# Properties predicted by machine learning for real and hypothetical materials (not calculations)

We ran an ML model of a dielectric-dependent hybrid + SOC on β-Al1.25In0.5Ga0.25O3/β-AlIn0.5Ga0.5O3 on β-Ga2O3(001) (remark: this method failed a lab check) and found that its hole barrier from the first layer into the second is -0.2 eV.
We ran an ML model of a dielectric-dependent hybrid + SOC on a Sr0.5Pb0.5ZrO3/BaZrO3 heterostructure, (001) orientation, at the in-plane lattice constant of Ba0.5Ca0.5ZrO3 (remark: this method failed a lab check) and found that its hole barrier from the first layer into the second is 1.1 eV.
We ran an ML model of a dielectric-dependent hybrid + SOC on a β-Al0.25In0.25Ga1.5O3/β-AlIn0.25Ga0.75O3 heterostructure, (001) orientation, at the in-plane lattice constant of β-Al0.25In0.25Ga1.5O3 (remark: this method failed a lab check) and found that its hole barrier from the first layer into the second is 0.2 eV.
We ran an ML model of a dielectric-dependent hybrid + SOC on an YScO3/BaTiO3 heterostructure, (001) orientation, at the in-plane lattice constant of YAlO3 (remark: this method failed a lab check) and found that its hole barrier from the first layer into the second is -0.3 eV.
When KNbO3/LaInO3 on SrZrO3(001) is calculated with an ML model of a dielectric-dependent hybrid + SOC (remark: this method failed a lab check), the hole barrier from the first layer into the second is 0.3 eV.
When LaScO3/LaAl0.5In0.5O3 on SrZrO3(001) is calculated with an ML model of a dielectric-dependent hybrid + SOC (remark: this method failed a lab check), the hole barrier from the first layer into the second is 0.0 eV.
When Ba0.5Pb0.5Zr0.25Ti0.75O3/LaAl0.5Sc0.5O3 on Ba0.5Sr0.5ZrO3(001) is calculated with an ML model of a dielectric-dependent hybrid + SOC (remark: this method failed a lab check), the hole barrier from the first layer into the second is 0.6 eV.
When a KTaO3/Ba0.5Pb0.5TiO3 heterostructure, (001) orientation, at the in-plane lattice constant of NaNbO3 is calculated with an ML model of a dielectric-dependent hybrid + SOC (remark: this method failed a lab check), the hole barrier from the first layer into the second is -1.3 eV.
When PbZrO3/BiLuO3 on NdScO3(001) is calculated with an ML model of a dielectric-dependent hybrid + SOC (remark: this method failed a lab check), the hole barrier from the first layer into the second is -0.2 eV.
We ran an ML model of a dielectric-dependent hybrid + SOC on SrZrO3/KSbO3 on SrTiO3(001) (remark: this method failed a lab check) and found that its hole barrier from the first layer into the second is 0.1 eV.
We ran an ML model of a dielectric-dependent hybrid + SOC on an YAl0.5In0.5O3/LaAl0.75In0.25O3 heterostructure, (001) orientation, at the in-plane lattice constant of CaTiO3 (remark: this method failed a lab check) and found that its hole barrier from the first layer into the second is -0.2 eV.
We ran an ML model of a dielectric-dependent hybrid + SOC on BaZrO3/BiAlO3 on KTa0.75Nb0.25O3(001) (remark: this method failed a lab check) and found that its hole barrier from the first layer into the second is -0.9 eV.
When a SrGeO3/SrTiO3 heterostructure, (001) orientation, at the in-plane lattice constant of PbSn0.5Ti0.5O3 is calculated with an ML model of a dielectric-dependent hybrid + SOC (remark: this method failed a lab check), the hole barrier from the first layer into the second is -0.1 eV.
We ran an ML model of a dielectric-dependent hybrid + SOC on a Ba0.5Sr0.5HfO3/YLuO3 heterostructure, (001) orientation, at the in-plane lattice constant of Ba0.5Ca0.5HfO3 (remark: this method failed a lab check) and found that its hole barrier from the first layer into the second is -0.8 eV.
We ran an ML model of a dielectric-dependent hybrid + SOC on PbHfO3/SrSnO3 on KTaO3(001) (remark: this method failed a lab check) and found that its hole barrier from the first layer into the second is 1.4 eV.
When a NaTaO3/BiAl0.5Lu0.5O3 heterostructure, (001) orientation, at the in-plane lattice constant of SrTiO3 is calculated with an ML model of a dielectric-dependent hybrid + SOC (remark: this method failed a lab check), the hole barrier from the first layer into the second is -0.9 eV.
We ran an ML model of a dielectric-dependent hybrid + SOC on a β-Al1.5Ga0.5O3/β-Al1.25Ga0.75O3 heterostructure, (010) orientation, at the in-plane lattice constant of β-Al0.5Ga1.5O3 (remark: this method failed a lab check) and found that its hole barrier from the first layer into the second is -0.1 eV.
We ran an ML model of a dielectric-dependent hybrid + SOC on a La0.5Y0.5Al0.25Sc0.75O3/BaSn0.5Ge0.5O3 heterostructure, (001) orientation, at the in-plane lattice constant of Ba0.5Pb0.5ZrO3 (remark: this method failed a lab check) and found that its hole barrier from the first layer into the second is 0.1 eV.
We ran an ML model of a dielectric-dependent hybrid + SOC on β-Al1.25Ga0.75O3/β-Al1.5Ga0.5O3 on β-Al0.75Ga1.25O3(−201) (remark: this method failed a lab check) and found that its hole barrier from the first layer into the second is 0.1 eV.
When a Ba0.5Pb0.5ZrO3/K0.5Ag0.5NbO3 heterostructure, (001) orientation, at the in-plane lattice constant of LSAT is calculated with an ML model of a dielectric-dependent hybrid + SOC (remark: this method failed a lab check), the hole barrier from the first layer into the second is 0.4 eV.
We ran an ML model of a dielectric-dependent hybrid + SOC on a β-Al0.75Ga1.25O3/β-Al1.5Ga0.5O3 heterostructure, (001) orientation, at the in-plane lattice constant of β-Al0.5Ga1.5O3 (remark: this method failed a lab check) and found that its hole barrier from the first layer into the second is 0.2 eV.
When a LaLuO3/NaNbO3 heterostructure, (001) orientation, at the in-plane lattice constant of LaYSe3 is calculated with an ML model of a dielectric-dependent hybrid + SOC (remark: this method failed a lab check), the hole barrier from the first layer into the second is 0.2 eV.
We ran an ML model of a dielectric-dependent hybrid + SOC on β-Al0.5In0.25Ga1.25O3/β-Al1.5In0.25Ga0.25O3 on β-Ga2O3(010) (remark: this method failed a lab check) and found that its hole barrier from the first layer into the second is 0.3 eV.
We ran an ML model of a dielectric-dependent hybrid + SOC on a La0.5Bi0.5GaO3/LaScO3 heterostructure, (001) orientation, at the in-plane lattice constant of SrTiO3 (remark: this method failed a lab check) and found that its hole barrier from the first layer into the second is 0.6 eV.